crystal & symmetry & functional & remark & highest phonon wavenumber at q = 0 (without LO–TO splitting) [cm⁻¹] \\
\hline
Sb2TeSe2 & P-1 & ML-r2SCAN+rVV10 & without LO-TO splitting & 206 \\
La3Al5SnO14 & P321 & ML-r2SCANh & without LO-TO splitting & 875 \\
Cs2Rb2In4Ag3Au5S12 & C2/c & ML-r2SCAN & without LO-TO splitting & 367 \\
K2Ca2(CO3)3 & R3 & ML-r2SCAN & without LO-TO splitting & 1477 \\
RbAm(CO3)2 & C2/c & ML-r2SCAN & without LO-TO splitting & 1507 \\
Sr2Cd2As3 & C2/m & ML-r2SCAN+rVV10 & without LO-TO splitting & 221 \\
ScFe4P2 & P4 & ML-r2SCAN & without LO-TO splitting & 418 \\
barium chlorofluoride & Cmm2 & ML-r2SCAN & without LO-TO splitting & 271 \\
InFe4Cu4Rh3S16 & P4122 & ML-r2SCAN & without LO-TO splitting & 388 \\
GaGeAsSe & P3m1 & ML-r2SCAN+rVV10 & without LO-TO splitting & 311 \\
MgBeSe2 & I-42d & ML-r2SCAN+rVV10 & without LO-TO splitting & 483 \\
NaV(PO4)F & Pna21 & ML-r2SCAN+U & without LO-TO splitting & 1137 \\
B3GaN4 & Cm & ML-r2SCAN & without LO-TO splitting & 1098 \\
Y6PdZn & I4/mmm & ML-r2SCAN & without LO-TO splitting & 170 \\
ScAlSiO5 & Pnma & ML-r2SCAN & without LO-TO splitting & 1082 \\
Cu2Mg3MnV4O16 & P-1 & ML-r2SCAN+U & without LO-TO splitting & 917 \\